Estimated by a model fitted to DFT

| formula | system | method | remark | trap level Et − Ev (0/1+) [eV] |
|---|---|---|---|---|
| β-gallium oxide | substitutional Y on the Ga site neighboring a vanadium interstitial defect | ML-predicted HSE06 | shallow levels aren't counted | 3.9 |